crystal, space group, theory, predicted least direct gap slope with log volume [eV]
monoclinic Rb2SiOS2, C2/m, ML-r2SCAN+rVV10, -3.43
cubic MnHfF6, Fm-3m, ML-r2SCAN+U, 5.89
orthorhombic BaMgZnS3, Cmcm, ML-r2SCAN+rVV10, 1.13
orthorhombic CrO(AsO4), Pnma, ML-r2SCAN+U, 0.53
rhombohedral ordered Na0.5K0.5F3, R-3, ML-DFT-r2SCAN, 0.30
hexagonal Fr2BaZrSnAs4, P-6m2, ML-r2SCAN+rVV10, -0.65
monoclinic Mg7CdMoSe7O32, C2/m, ML-DFT-r2SCAN, -1.17
rhombohedral Sr2MnWO6, R3m, ML-r2SCAN+U, 6.77
triclinic C15H10ClNO4S, P-1, ML-r2SCAN+rVV10, 1.08
monoclinic Ag2Ir2TiS6, C2/m, ML-DFT-r2SCAN, 1.03
monoclinic HgMnGa4S8, C2, ML-DFT-r2SCAN, -2.03
monoclinic SrCa2CoF8, P2/m, ML-r2SCAN+U, -0.43
trigonal Ba7AgAl5Se15, P31c, ML-r2SCAN+rVV10, -1.44
orthorhombic Rb2SnO2, Pbcn, ML-DFT-r2SCAN, -0.96
NiBS3, C2/m, ML-r2SCAN+rVV10, 0.12
trigonal Sr2Li3MgMn2H16, P-3m1, ML-DFT-r2SCAN, 0.11
orthorhombic Cs2KHg6Se5Br9, Cmc21, ML-r2SCAN+rVV10, 0.52
SnGe7Te2O6, P1, ML-r2SCAN+rVV10, 2.02
orthorhombic K2O5, P212121, ML-r2SCAN+rVV10, 0.39
triclinic CoAs2O3Br2, P-1, ML-r2SCAN+U+rVV10, 0.73
triclinic Ge3O5(MoO3), P1, ML-DFT-r2SCAN, -0.13
BaCaAs2, P-62m, ML-r2SCAN+rVV10, -0.41
LuNbO4, I41/a, ML-DFT-r2SCAN, -0.01
monoclinic TlCuO2, C2/m, ML-DFT-r2SCAN, -0.63
Ag2SiS3, Cc, ML-r2SCAN+rVV10, -2.59
triclinic SrBiO3, P1, ML-r2SCAN+U, -0.84
SrSc2O4, Fd-3m, ML-DFT-r2SCAN, -2.06
orthorhombic MnScFe2O5, Pmma, ML-r2SCAN+U, 1.42
triclinic Sr5Mo2S7, P-1, ML-DFT-r2SCAN, 0.80
LiCoPaO4, Cmce, ML-r2SCAN+U, 1.98
orthorhombic La2AlWN5, Imm2, ML-DFT-r2SCAN, 0.91
SrNiSc4O8, Cm, ML-r2SCAN+U, 2.56